Approximate values from a learned model for real and hypothetical materials (not simulated directly):

## Zr2Ta2Fe4O13 [Pbam]
ML-r2SCAN+U results
widest gap in the phonon density of states: 18 1/cm

## Co3Zn6Ca7Ge7 [P-3m1]
ML-r2SCAN results
second-order elastic constant C11: 132 GPa

## Bi6Ge7Br [Pmmn]
ML-r2SCAN+rVV10 results
crystal density: 7.52 g/cm3

## PtRh5Sc6 [Cmmm]
ML-r2SCAN results
Im ε_inter at ħω = 0.5 eV: 79

## K5GaSn2 [P21/m]
ML-r2SCAN results
energy separation between the two highest valence bands: 0.022 eV

## AlCd2NaSe4 [I-42m]
ML-r2SCAN+rVV10 and r2SCAN results
total intensity of the IR-active modes: 1607 km/mol

## Sc2Cu2Be [I4/mmm]
ML-r2SCAN results
total DOS at the Fermi energy: 0.556 per eV per atom

## Al3MnTi3Si2 [P-62m], neutral vacant Si site (Va_Si), silicon chemical potential at its upper limit
ML-r2SCAN results
formation energy without structural relaxation: 2.79 eV

## LuKGeSe3 [P21/m]
ML-r2SCAN + SOC results
r2SCAN band gap with spin-orbit coupling: 1.22 eV

## WIrNi3V2 [Cm]
ML-r2SCAN results
vl: 5.63 km s⁻¹

## HoMg(110) [Pm-3m]/PaIr3(111) [Pm-3m]
ML-r2SCAN+rVV10 results
minimum atom–atom distance between film and substrate: 2.67 Å

## Ta4AlS2 [I4/mmm]
ML-r2SCAN+rVV10 results
crystal density: 11.0 g/cm3

## Co9InZn7Al17 [Fmmm]
ML-r2SCAN results
second-order elastic constant C33: 222 GPa

## CaSr [P63/mmc]
ML-r2SCAN+rVV10 results
second-order elastic constant C11: 27 GPa

## AlGa5Ti4 [P4/mmm]
ML-r2SCAN results
minimum principal-axis bare plasma energy ħω_p,min: 3.10 eV

## Sr2Te2S6 [P21/c], (001) surface
ML-r2SCAN results
azimuthally averaged tensile surface stress: 0.25 N/m